Estimates, from a fitted model

Columns: ML-estimated formation enthalpy [eV/atom]; ML-estimated melting point T_m [kelvin]; ML-estimated mean atomic volume [Å³]
CuAgO | -0.40 1216 14.75
CoC | 0.11 1585 8.18
Na2H2SO5 | -1.72 733 11.37
Cu3Fe2Mn2As8 | -0.19 1022 16.34
YbP12 | -0.29 997 20.2
Al8Sr19N7 | -0.58 1180 27.2
Ba0.06Fe0.96Se | -0.47 1274 20.4
InSeBr | -0.82 910 30.2
MnO3 (manganese(VI) oxide) | -1.03 564 13.31
Cr3Si3PO9 | -2.56 1767 11.30
ordered Ba0.5Ca0.5HfO3 | -3.72 2865 13.78
CrLiH6 | -0.02 497 7.78
Cs2KNdCl6 | -2.48 1123 35.6
CaH6SO7 | -1.60 673 9.70
Mo0.01W0.99C1.007 | -0.21 3376 10.34
Mo6NiO13 | -1.94 1662 10.76
InNiTb | -0.55 1443 20.2
Os3Pr2 | -0.13 1892 20.4
EuLaO3 | -3.62 2454 15.61
Bi2La5Sb2 | -1.20 1984 32.8
CrSiO4 | -2.57 1594 10.34
ReFePrO5 | -2.37 1619 12.48
Zr4B3 | -0.72 2184 14.86
Co6GaGdSi3O15 | -2.29 1673 10.97
Hg2Ba3 | -0.45 949 41.7
Ba2SCl2 [P-3m1] | -2.74 1444 32.0
KHgPO4 | -2.01 1014 14.72
Al2Cs6K9B3F30 | -3.30 901 17.38
RuMnO4 | -1.46 1537 10.12
Li2BO3 | -2.51 1215 9.16
GaAsSe | -0.53 1127 23.5
Rb3In2H3Pt2O10 | -1.40 1196 13.75